Estimated by a model fitted to DFT

{"compound": "hexagonal La2O3", "space_group": "P-3m1", "system": "O on La's site next to interstitial C", "method": "ML-estimated HSE06", "remark": "shallow levels aren't counted", "transition level above valence band (-3/-5) [eV]": 4.37}
{"compound": "Ga2O3", "space_group": "C2/m", "system": "Nb migration by the vacancy mechanism, β-phase, on Ga's site, paired with a vacancy of Ga, charge -1", "method": "ML-estimated HSE06", "kinetic barrier to long-range diffusion [eV]": 2.7}
{"compound": "beta-Si3N4", "system": "Ti occupying one Si site immediately neighbouring Ag occupying one Si site", "method": "ML-HSE06", "fixed-charge binding energy (q = -3) [eV]": 0.41}
{"compound": "wurtzite BeO", "system": "Sc_Be-Ta_Be complex", "method": "ML-HSE06", "stabilization energy of the pair in Sc_Be(+1) + Ta_Be(+2) → Sc_Be–Ta_Be(+3) [eV]": -1.16}
{"compound": "α-quartz SiO2", "system": "V_Si-Na_i pair", "method": "ML-predicted HSE06", "remark": "shallow levels aren't counted", "-1/-2 ionization level above the VBM [eV]": 4.41}
{"compound": "c-Si", "system": "Ge on Si's site next to interstitial Cl", "method": "surrogate HSE06", "remark": "shallow levels aren't counted", "transition level for +1/0 relative to the VBM [eV]": 1.07}
{"compound": "rutile GeO2", "system": "Cu_Ge-Ga_Ge pair", "method": "surrogate HSE06", "remark": "shallow levels aren't counted", "+1/0 level relative to the VBM [eV]": 0.03}
{"compound": "rock-salt MgO", "system": "Al on Mg's site next to interstitial Li", "method": "surrogate HSE06", "remark": "shallow levels aren't counted", "depth of the +2/0 level below the CBM [eV]": 0.21}
{"compound": "SiC", "space_group": "F-43m", "system": "Mo migration by the interstitial mechanism, 3C, charge +2", "method": "surrogate HSE06", "migration barrier [eV]": 2.72}
{"compound": "zinc-blende GaP", "space_group": "F-43m", "system": "nearest-neighbour configuration of a single Ta atom replacing Ga and one Mg atom in place of a host Ga atom", "method": "ML-HSE06", "binding energy, neutral complex from neutral partners [eV]": 1.75}
{"compound": "TiO2", "space_group": "P42/mnm", "system": "interstitial P atoms in the -1 charge state, rutile", "method": "ML-predicted r2SCAN", "migration barrier [eV]": 1.18}
{"compound": "wurtzite AlN", "system": "nearest-neighbour pair of a single C atom replacing N and the As_N substitutional defect", "method": "ML-predicted HSE06", "energy released by the reaction As_N(0) + C_N(0) → As_N–C_N(0) [eV]": 0.74}
{"compound": "Hf0.5Zr0.5O2 in hafnia's polar orthorhombic form, with Hf and Zr in alternate (001) planes", "system": "F substituting for O next to Sr replacing a Zr atom", "method": "ML-estimated HSE06", "binding energy (positive if they attract) (F_O(+1) + Sr_Zr(-2) → F_O–Sr_Zr(-1)) [eV]": 0.76}
{"compound": "bixbyite In2O3", "space_group": "Ia-3", "system": "complex of Nb replacing an In atom and Ti replacing an In atom", "method": "ML-predicted HSE06", "binding energy (positive if they attract) (Nb_In(+2) + Ti_In(+1) → Nb_In–Ti_In(+3)) [eV]": -0.5}
{"compound": "α-SnO", "system": "Mn on Sn's site next to Si on Sn's site", "method": "ML-estimated HSE06", "binding energy, neutral complex from neutral partners [eV]": 0.1}
{"compound": "zinc-blende SiGe", "space_group": "F-43m", "system": "first-neighbour pair formed by O at a site normally held by Si and an extra H atom between lattice sites, an ordered alloy", "method": "surrogate HSE06", "stabilization energy of the pair in O_Si(0) + H_i(+1) → O_Si–H_i(+1) [eV]": 1.77}
{"compound": "Y3Al5O12", "space_group": "Ia-3d", "system": "interstitial Hf atom [+2], garnet", "method": "estimated r2SCAN", "migration enthalpy [eV]": 1.48}
{"compound": "orthorhombic NiSi", "system": "vacancy-assisted Mo on Si sites (with V_Si)", "method": "ML-predicted r2SCAN", "energy barrier for diffusion (excluding formation) [eV]": 1.82}
{"compound": "monoclinic HfO2", "system": "single Si atom replacing Hf as a nearest neighbour of an interstitial Cr atom", "method": "ML-estimated HSE06", "binding energy (positive if they attract) (Si_Hf(0) + Cr_i(+4) → Si_Hf–Cr_i(+4)) [eV]": 1.79}
{"compound": "bulk 2H-MoS2", "system": "F at an interstitial site next to one C atom in an interstitial position", "method": "surrogate HSE06", "remark": "shallow levels aren't counted", "transition level above valence band (+1/0) [eV]": 0.87}
{"compound": "Rh", "space_group": "Fm-3m", "system": "indium migration by the vacancy mechanism, fcc, on Rh's site, paired with a vacancy of Rh", "method": "ML-r2SCAN", "migration energy [eV]": 2.02}
{"compound": "alpha-Al2O3", "space_group": "R-3c", "system": "Zr on Al's site next to interstitial Cu", "method": "ML-predicted HSE06", "pair binding energy at total charge +2 [eV]": -0.07}
{"compound": "zinc-blende AlAs", "system": "nearest-neighbour configuration of an extra Li atom between lattice sites and Ta at a site normally held by Al", "method": "estimated HSE06", "binding energy (positive if they attract) (Ta_Al(+1) + Li_i(+1) → Ta_Al–Li_i(+2)) [eV]": -0.23}
{"compound": "wurtzite GaN", "space_group": "P63mc", "system": "Cu-on-Ga substitution and the As-on-N substitution on neighbouring sites", "method": "ML-predicted HSE06", "remark": "shallow levels aren't counted", "transition level above valence band (0/-1) [eV]": 1.4}